Formula, Theory, Remark, n-type barrier height [eV]
CaWO4(101) contacted by ZrNi3(0001), ML-r2SCAN+rVV10 with HSE06 band edges, this method failed a lab check, 1.10
"Pm-3m Fe4N(100) on P21/c Ba2TiO4(001), fit 2", ML-r2SCAN+rVV10 with HSE06 band edges, this method failed a lab check, 2.17
Fm-3m HoAs(100) on P63mc ZnS(0001)A [4H polytype], ML-r2SCAN+rVV10 with HSE06 band edges, this method failed a lab check; 4f levels left out, 1.51
hexagonal GaN(11-20) contacted by Bi(0001), ML-r2SCAN+rVV10 with HSE06 band edges, this method failed a lab check, 1.30
LaLuO3(100) contacted by Ti2C(100), ML-r2SCAN+rVV10 with HSE06 band edges, this method failed a lab check, 2.36
ZnSe(110) contacted by Y5Si3(0001), ML-r2SCAN+rVV10 with HSE06 band edges, this method failed a lab check, 0.56
CaH2(011) contacted by VTc(100), ML-r2SCAN+rVV10 with HSE06 band edges, this method failed a lab check, 0.86
Fd-3m LaRh2(110) on Cmc21 Y3GaO6(110), ML-r2SCAN+rVV10 with HSE06 band edges, this method failed a lab check, 1.61
InGaO3(10-12) contacted by TaO2(110), ML-r2SCAN+rVV10 with HSE06 band edges, this method failed a lab check, -0.38
P63/mmc WB2(10-12) on F-43m AlSb(110), ML-r2SCAN+rVV10 with HSE06 band edges, this method failed a lab check, 0.87
ZnO(10-10) contacted by Al(100), ML-r2SCAN+rVV10 with HSE06 band edges, this method failed a lab check, -0.19
PbO(100) contacted by NiAl(110), ML-r2SCAN+rVV10 with HSE06 band edges, this method failed a lab check, 1.24
Ag2GeS3(110) contacted by Y4C5(100), ML-r2SCAN+rVV10 with HSE06 band edges, this method failed a lab check, 0.35
"Gd2O3(110) contacted by Ti5Al2C3(0001), coincidence cell 2", ML-r2SCAN+rVV10 with HSE06 band edges, this method failed a lab check; 4f levels left out, 0.97
Cu2WS4(001) contacted by Nb(110), ML-r2SCAN+rVV10 with HSE06 band edges, this method failed a lab check, 0.80
CaHI(001) contacted by monoclinic MoO2(100), ML-r2SCAN+rVV10 with HSE06 band edges, this method failed a lab check, 1.76
tetragonal ZrO2(001) contacted by Al(111), ML-r2SCAN+rVV10 with HSE06 band edges, this method failed a lab check, 0.86
Cmcm Pd3Te2(010) on P21/c ZrO2(110), ML-r2SCAN+rVV10 with HSE06 band edges, this method failed a lab check, 2.29
KH(100) contacted by YbPd(110), ML-r2SCAN+rVV10 with HSE06 band edges, this method failed a lab check, 0.67
"NaLuS2(0001) contacted by MoSi2(001), coincidence cell 4", ML-r2SCAN+rVV10 with HSE06 band edges, this method failed a lab check, 2.91
BaCu4S3(010) contacted by Y4C5(010), ML-r2SCAN+rVV10 with HSE06 band edges, this method failed a lab check, -0.06
Bi2Te3(0001) contacted by V2GaC(0001), ML-r2SCAN+rVV10 with HSE06 band edges, this method failed a lab check, -0.72
InSb(111)A contacted by NbIr3(111), ML-r2SCAN+rVV10 with HSE06 band edges, this method failed a lab check, -0.06
ZnSe(100) contacted by TiN(100), ML-r2SCAN+rVV10 with HSE06 band edges, this method failed a lab check, 0.45